Estimates, from a fitted model

For each compound: ML-estimated characteristic Debye temperature [K]; ML-estimated total thermal conductivity [W/(m K)]; ML-estimated melting point [K]; ML-estimated highest phonon frequency ω_max [cm⁻¹]; ML-estimated atomic volume [Å³ per atom]
Sr8Ga17Si29 = 361 10.1 1017 420 21
LaGaPd3 = 228 20.2 1393 220 18.1
Sr2Ca3As2O2 = 334 1.99 1879 410 22
Eu4Ni4Bi (space group Pbam) = 189 5.3 1126 190 23
Sr18Ni3O8S16 = 298 1.57 1665 560 22
EuMg6Ni5Sb3P3 = 314 5.7 1317 370 17.9
Sb4Cu12Se13 = 168 0.65 866 220 21
Ga0.1Os0.9 = 390 34.2 2656 250 14.1
CdCu2SnS2Se2 (space group P3221) = 236 2.26 1084 320 23
LaDy5Al3Ga3Ir = 278 6.9 1553 300 23
SrFeTeO (space group Pnma) = 247 2.51 1601 570 23
NdAgGe = 294 1.95 1631 200 22
FeCu3S4 (space group P-43m) = 291 7.0 1113 370 18.1
PrTiSi = 316 3.84 1865 320 22
Dy21HoGe8Pd14 = 236 6.0 1570 210 22
SrGaPb = 185 2.22 1059 190 29
BaCu2As1.9Sb0.1 (space group I4/mmm) = 240 10.4 1298 200 21
As8Mg5S17 (space group C2/c) = 260 1.87 808 420 22
LuMn6C6 = 597 8.4 1855 820 9.7
TbCoSn0.9Ge0.1 = 298 1.95 1543 240 20
HfSnAs (space group F-43m) = 288 16.4 1635 220 21
Ti3Al0.8B0.2 = 481 5.7 1728 440 16.4
Ir0.58Rh0.3384Sc0.0216Se2 = 237 3.22 1431 270 19.0
Hg2SiS4 = 189 0.72 1010 550 23
La3TeO7 = 396 1.78 2163 730 14.9
YAgIn = 250 18.4 1331 180 23
Ta0.89W0.11Se2 = 202 3.65 1620 280 22
Ta1.6Ni0.4 = 272 14.6 2088 240 16.7
DyW2 = 261 19.1 2535 260 19.7
BiAsRuO = 204 9.7 1168 500 18.5
LaAlPd = 227 10.6 1397 270 22
CaAl2S2Se2 = 303 1.87 1383 480 23